{"compound": "SnO2", "space_group": "No. 136", "system": "nickel on the tin site", "method": "ML-r2SCAN meta-GGA", "remark": "further charges may be stable", "trap level E_t − E_v (0/-1) [eV]": 1.75}
{"compound": "Na2OHI", "space_group": "No. 62", "system": "iodine vacancy defect", "method": "ML-HSE06 hybrid DFT", "remark": "further charges may be stable", "trap level E_t − E_v (0/-1) [eV]": 4.67}
{"compound": "Sm3InS6", "space_group": "Cmc21", "system": "S vacancy", "method": "ML-HSE06 hybrid DFT", "remark": "further charges may be stable; 4f levels left out", "trap level E_t − E_v (0/-1) [eV]": 2.83}
{"compound": "YCsP2O7", "space_group": "No. 14", "system": "manganese on the yttrium site", "method": "ML-HSE06 hybrid DFT", "remark": "further charges may be stable", "trap level E_t − E_v (0/-1) [eV]": 2.40}
{"compound": "SnAlCuSe4", "space_group": "No. 82", "system": "antimony on the tin site", "method": "ML-r2SCAN+rVV10 with HSE06 band edges", "remark": "further charges may be stable", "trap level E_t − E_v (0/-1) [eV]": 1.11}
{"compound": "CdP2", "space_group": "No. 96", "system": "indium on the phosphorus site", "method": "ML-r2SCAN with HSE06 band edges", "remark": "further charges may be stable", "trap level E_t − E_v (0/-1) [eV]": 1.14}
{"compound": "CaF2", "space_group": "Pnma", "system": "Li on Ca's site", "method": "ML-DD-RSH-CAM", "remark": "further charges may be stable", "trap level E_t − E_v (0/-1) [eV]": 3.24}
{"compound": "CdCuAgSiSe4", "space_group": "No. 82", "system": "lithium on the cadmium site", "method": "ML-r2SCAN with HSE06 band edges", "remark": "further charges may be stable", "trap level E_t − E_v (0/-1) [eV]": 0.06}
{"compound": "Ga2MgTe4", "space_group": "No. 82", "system": "fluorine on the tellurium site", "method": "ML-HSE06 hybrid DFT", "remark": "further charges may be stable", "trap level E_t − E_v (0/-1) [eV]": 1.09}
{"compound": "CuBaSF", "space_group": "No. 129", "system": "neodymium on the copper site", "method": "ML-DD-RSH-CAM", "remark": "further charges may be stable; 4f levels left out", "trap level E_t − E_v (0/-1) [eV]": 3.14}
{"compound": "NbAl3Ba3Si2O14", "space_group": "No. 150", "system": "silicon vacancy defect", "method": "ML-HSE06 hybrid DFT", "remark": "further charges may be stable", "trap level E_t − E_v (0/-1) [eV]": 2.51}
{"compound": "Rh2Ge2O7", "space_group": "No. 12", "system": "antisite rhodium on the germanium sublattice", "method": "ML-HSE06 hybrid DFT", "remark": "further charges may be stable", "trap level E_t − E_v (0/-1) [eV]": 1.46}
{"compound": "CdAg6Cl8", "space_group": "No. 225", "system": "antisite cadmium on the silver sublattice", "method": "ML-r2SCAN with HSE06 band edges", "remark": "further charges may be stable", "trap level E_t − E_v (0/-1) [eV]": 2.61}
{"compound": "Ga2Ca3P4", "space_group": "No. 15", "system": "selenium on the phosphorus site", "method": "ML-HSE06 hybrid DFT", "remark": "further charges may be stable", "trap level E_t − E_v (0/-1) [eV]": 1.41}
{"compound": "K2ZnSbS4H", "space_group": "No. 2", "system": "fluorine on the sulfur site", "method": "ML-HSE06 hybrid DFT", "remark": "further charges may be stable", "trap level E_t − E_v (0/-1) [eV]": 2.25}
{"compound": "ZrNBr", "space_group": "R-3m", "system": "In on Zr's site", "method": "ML-r2SCAN+rVV10 with HSE06 band edges", "remark": "further charges may be stable", "trap level E_t − E_v (0/-1) [eV]": 0.37}
{"compound": "InBiBa2S5", "space_group": "No. 36", "system": "fluorine on the sulfur site", "method": "ML-DD-RSH-CAM", "remark": "further charges may be stable", "trap level E_t − E_v (0/-1) [eV]": 2.33}
{"compound": "ZrOS", "space_group": "No. 198", "system": "aluminum on the zirconium site", "method": "ML-r2SCAN with HSE06 band edges", "remark": "further charges may be stable", "trap level E_t − E_v (0/-1) [eV]": 0.63}
{"compound": "ScWN3", "space_group": "P21/m", "system": "C on N's site", "method": "ML-r2SCAN with HSE06 band edges", "remark": "further charges may be stable", "trap level E_t − E_v (0/-1) [eV]": 0.91}
{"compound": "Ca5SrO6", "space_group": "No. 12", "system": "copper on the oxygen site", "method": "ML-r2SCAN with HSE06 band edges", "remark": "further charges may be stable", "trap level E_t − E_v (0/-1) [eV]": 3.82}
{"compound": "Be4LiP3", "space_group": "No. 63", "system": "cobalt on the lithium site", "method": "ML-DD-RSH-CAM", "remark": "further charges may be stable", "trap level E_t − E_v (0/-1) [eV]": 2.12}
{"compound": "Sc2Te3", "space_group": "No. 70", "system": "nickel on the scandium site", "method": "ML-HSE06 hybrid DFT", "remark": "further charges may be stable", "trap level E_t − E_v (0/-1) [eV]": 0.00}
{"compound": "SnBeAsP", "space_group": "No. 24", "system": "niobium on the tin site", "method": "ML-r2SCAN with HSE06 band edges", "remark": "further charges may be stable", "trap level E_t − E_v (0/-1) [eV]": 0.97}
{"compound": "ZnY2S4", "space_group": "No. 62", "system": "europium on the yttrium site", "method": "ML-r2SCAN with HSE06 band edges", "remark": "further charges may be stable", "trap level E_t − E_v (0/-1) [eV]": 1.82}
{"compound": "Hf2Li4O5", "space_group": "No. 1", "system": "nitrogen on the oxygen site", "method": "ML-r2SCAN with HSE06 band edges", "remark": "further charges may be stable", "trap level E_t − E_v (0/-1) [eV]": 0.12}
{"compound": "Mg11As4Se5", "space_group": "C2/m", "system": "Al on Mg's site", "method": "ML-r2SCAN+rVV10 with HSE06 band edges", "remark": "further charges may be stable", "trap level E_t − E_v (0/-1) [eV]": 1.81}
{"compound": "BaAsO3", "space_group": "No. 14", "system": "antisite barium on the arsenic sublattice", "method": "ML-r2SCAN with HSE06 band edges", "remark": "further charges may be stable", "trap level E_t − E_v (0/-1) [eV]": 2.16}
{"compound": "Sc2SrS4", "space_group": "No. 63", "system": "sulfur vacancy defect", "method": "ML-HSE06 hybrid DFT", "remark": "further charges may be stable", "trap level E_t − E_v (0/-1) [eV]": 2.26}
{"compound": "Nb3Rb6K3Te8S4", "space_group": "No. 1", "system": "nitrogen on the sulfur site", "method": "ML-HSE06 hybrid DFT", "remark": "further charges may be stable", "trap level E_t − E_v (0/-1) [eV]": 0.77}
{"compound": "wurtzite-stannite MgCu2SiS4", "system": "aluminum on the magnesium site", "method": "ML-DD-RSH-CAM", "remark": "further charges may be stable", "trap level E_t − E_v (0/-1) [eV]": 3.39}
{"compound": "Ba2InSbO6", "space_group": "Fm-3m", "system": "N on O's site", "method": "ML-r2SCAN with HSE06 band edges", "remark": "further charges may be stable", "trap level E_t − E_v (0/-1) [eV]": 2.31}
{"compound": "Mo32H28F6N8O4Zn", "space_group": "No. 2", "system": "hydrogen vacancy defect", "method": "ML-r2SCAN+rVV10 with HSE06 band edges", "remark": "further charges may be stable", "trap level E_t − E_v (0/-1) [eV]": 1.57}